ML-r2SCAN with HSE06 band edges gives a Eu contact to AlGaN2(000-1) (remark: this method failed a lab check) an n-type barrier height of 2.2 eV.

ML-HSE06 hybrid DFT gives C10H12N2NiO6S2 (P-1) an estimated bandgap energy of 3.5 eV.